LiTaO₃(10−10) (lithium niobate structure) covered by Pb(001); ML-r2SCAN+rVV10 (remark: this method failed a lab check); equilibrium wetting angle θ_eq: 105 °
RuSi(110) (caesium chloride structure) covered by In(101); ML-r2SCAN+rVV10 (remark: this method failed a lab check); equilibrium wetting angle θ_eq: 0 °
Y₂SiO₅(001) (X2 oxyorthosilicate structure) covered by Ti(0001); ML-r2SCAN+rVV10 (remark: this method failed a lab check); equilibrium wetting angle θ_eq: 102 °
CuAu(101) on Ru-ended RuSi(111) (caesium chloride structure); ML-r2SCAN+rVV10 (remark: this method failed a lab check); equilibrium wetting angle θ_eq: 17 °
CaO(110) (rock salt structure) covered by Tl(0001); ML-r2SCAN+rVV10 (remark: this method failed a lab check); equilibrium wetting angle θ_eq: 12 °
Ta-ended Ta₂AlC(0001) (211 MAX structure) covered by Fe(110); ML-r2SCAN+rVV10 (remark: this method failed a lab check); equilibrium wetting angle θ_eq: 33 °
Ti-ended Ti₂AlC(0001) (211 MAX structure) covered by Co(0001); ML-r2SCAN+rVV10 (remark: this method failed a lab check); equilibrium wetting angle θ_eq: 14 °
MoO₃(100) (molybdite structure) covered by NiAl(110); ML-r2SCAN+rVV10 (remark: this method failed a lab check); equilibrium wetting angle θ_eq: 115 °